Estimates for ideal, clean interfaces

1. ZnAl2O4 (110) on ZnSe (110): ML-r2SCAN+rVV10 ideal work of separation (W_sep) 1.02 J m-2
2. YMg (111) on PdSb2 (100): ML-r2SCAN+rVV10 ideal work of separation (W_sep) 2.76 J m-2
3. Ca (110) on Mg (10-10): ML-r2SCAN+rVV10 ideal work of separation (W_sep) 1.14 J m-2
4. Fm-3m Al(100) on P-3m1 BaMg2Sb2(0001): ML-r2SCAN+rVV10 (remark: this method failed a lab check: work of separation) ideal work of separation (W_sep) 0.83 J m-2
5. AlTi4N3 (0001) on Li2PdO2 (001): ML-r2SCAN+rVV10 (remark: this method failed a lab check: work of separation) ideal work of separation (W_sep) 4.32 J m-2
6. NiSi2 (111) on Ir (111): ML-r2SCAN+rVV10 ideal work of separation (W_sep) 4.3 J m-2
7. TlAgTe (001) on Na3As (10-10): ML-r2SCAN+rVV10 ideal work of separation (W_sep) 0.8 J m-2
8. SrTe (100) on Xe (110): ML-r2SCAN+rVV10 ideal work of separation (W_sep) 0.12 J m-2